Sr₂Al₅Sb₂IrPd₆Pt (P4mm, #99) / ML-r2SCAN / plasma frequency: 4.53 eV